Estimated by a model fitted to DFT

Zr(0001) on Sn-ended SrSnO3(010) (orthorhombic perovskite structure)
functional: surrogate r2SCAN+rVV10
remark: this method failed a lab check: a work of adhesion's change between two substrates
work of interfacial separation per unit area: 5.32 J/m^2

film of rhodium(111) on V-terminated A15-type trivanadium silicide (111)
functional: surrogate r2SCAN+rVV10
remark: this method has passed no lab check, and failed one on pairs that react
work of interfacial separation per unit area: 5.35 J/m^2

hexagonal aluminum diboride (10-12)/cubic calcium sulfide (100)
functional: surrogate r2SCAN+rVV10
remark: this method failed a lab check: work of separation
interface separation energy: 0.76 J/m^2

tetragonal Ta3B2(100)/rhombohedral LaCuO2(01-12)
functional: surrogate r2SCAN+rVV10
remark: this method failed a lab check: work of separation
interface separation energy: 2.39 J/m^2

silica(001) (P41212)/orthorhombic BiGaO3(100)
functional: surrogate r2SCAN+rVV10
interface separation energy: 2.35 J/m^2

Cmce KO(010) on P-3m1 Sm2O2S(0001)
functional: surrogate r2SCAN+rVV10
interface separation energy: 0.5 J/m^2

hexagonal tantalum digermanide (0001)/cubic vanadium nitride (100)
functional: surrogate r2SCAN+rVV10
interface separation energy: 1.98 J/m^2

hexagonal molybdenum mononitride (11-20)/hexagonal Pt2B(0001)
functional: surrogate r2SCAN+rVV10
interface separation energy: 3.27 J/m^2

cubic cobalt(110)/tetragonal diiron boride (211)
functional: surrogate r2SCAN+rVV10
interface separation energy: 4.37 J/m^2

trigonal tantalum hemicarbide (01-11)/rhombohedral barium hexafluorotitanate (01-12)
functional: surrogate r2SCAN+rVV10
remark: this method failed a lab check: work of separation
interface separation energy: 1.02 J/m^2

tetragonal iron platinum (100)/tetragonal calcium molybdate (101)
functional: surrogate r2SCAN+rVV10
remark: this method failed a lab check: work of separation
interface separation energy: 0.93 J/m^2

cubic cobalt disilicide (111)/monoclinic zinc tungstate (110)
functional: surrogate r2SCAN+rVV10
remark: this method failed a lab check: work of separation
interface separation energy: 1.61 J/m^2